- glassy Ta<sub>9</sub>Te<sub>31</sub>Se<sub>60</sub> (at.%): ML-r2SCAN with HSE06's shift (remark: a learned potential made the glass; this method failed a lab check) predicted band gap energy by the Tauc method 0.96 eV
- glassy B<sub>0.52</sub>Si<sub>0.48</sub>O<sub>1.18</sub>N<sub>0.37</sub>: ML-r2SCAN with HSE06's shift (remark: a learned potential made the glass; this method failed a lab check) predicted band gap energy by the Tauc method 5.55 eV
- amorphous Hf63Y28Cu9 oxide: ML-r2SCAN with HSE06's shift (remark: a learned potential made the glass; this method failed a lab check) predicted band gap energy by the Tauc method 4.68 eV
- glassy In<sub>14</sub>Te<sub>25</sub>Se<sub>61</sub> (at.%): ML-r2SCAN with HSE06's shift (remark: a learned potential made the glass; this method failed a lab check) predicted band gap energy by the Tauc method 0.97 eV
- amorphous Si69Sn21La10 oxide: ML-r2SCAN with HSE06's shift (remark: a learned potential made the glass; this method failed a lab check) predicted band gap energy by the Tauc method 4.96 eV
- glassy In<sub>8</sub>Ge<sub>10</sub>Se<sub>82</sub> (at.%): ML-r2SCAN with HSE06's shift (remark: a learned potential made the glass; this method failed a lab check) predicted band gap energy by the Tauc method 1.47 eV
- glassy Al<sub>2</sub>O<sub>3</sub>–Lu<sub>2</sub>O<sub>3</sub>–SiO<sub>2</sub> (77.9 mol% Al<sub>2</sub>O<sub>3</sub>, 14.4 mol% Lu<sub>2</sub>O<sub>3</sub>, 7.7 mol% SiO<sub>2</sub>): ML-r2SCAN with HSE06's shift (remark: a learned potential made the glass; this method failed a lab check) predicted band gap energy by the Tauc method 5.70 eV
- glassy Ta<sub>2</sub>O<sub>5</sub>–SiO<sub>2</sub> (56.2 mol% Ta<sub>2</sub>O<sub>5</sub>, 43.8 mol% SiO<sub>2</sub>): ML-r2SCAN with HSE06's shift (remark: a learned potential made the glass; this method failed a lab check) predicted band gap energy by the Tauc method 4.87 eV